ML-r2SCAN gives Mn in Cu at 850 K a Gibbs free energy of grain boundary segregation of -0.23 eV.

ML-r2SCAN predicts that W dissolved in Ta at 850 K has a Gibbs free energy of grain boundary segregation of -0.12 eV.

ML-r2SCAN gives Sn dissolved in Ru at 600 K a Gibbs free energy of grain boundary segregation of -0.70 eV.

ML-r2SCAN gives Mo in Rh at 700 K a Gibbs free energy of grain boundary segregation of -0.16 eV.

ML-r2SCAN predicts that V dissolved in Ni at 900 K has a Gibbs free energy of grain boundary segregation of -0.18 eV.

ML-r2SCAN predicts that P dissolved in Pt at 900 K has a Gibbs free energy of grain boundary segregation of -1.38 eV.

ML-r2SCAN predicts that Ba dissolved in W at 850 K has a Gibbs free energy of grain boundary segregation of -3.06 eV.

ML-r2SCAN predicts that Sn dissolved in Al at 700 K has a Gibbs free energy of grain boundary segregation of -0.66 eV.